Crystal	Symmetry	System	Method	Remark	Result
Cu4Hg3Ge2SeS7	Cc, #9	-	ML-DD-RSH-CAM with spin-orbit coupling	-	estimated E_g 1.2 eV
BaCa2MgSi2O8	P-3, #147	aluminum-on-silicon substitution (AlSi)	ML-r2SCAN with HSE06 band edges	further charges may be stable	ε(0/-1) − E_v 1.4 eV
KFe12Si4Ge2	Pmna	-	ML-r²SCAN	-	heat of formation -0.1 eV per atom
Ta13As3Pd5W3	Cm, #8	-	ML-r2SCAN+rVV10	-	ω_p 2.3 eV
VCoRhGa	I-4m2, #119	single Rh ↔ V site swap, charge: 0	ML-r²SCAN	-	close anti-site pair energy 1.1 eV
Y2Co4Al3(010) surface	Cmce, #64	-	ML-r²SCAN	-	r2SCAN E_ad(H2O) -0.9 eV
Mo3Bi	I4/mmm	-	ML-r²SCAN	-	bulk resistivity at room temperature 38 uOhm cm
TbVSi	P4/nmm, #129	-	ML-r²SCAN	-	incompressibility 94 GPa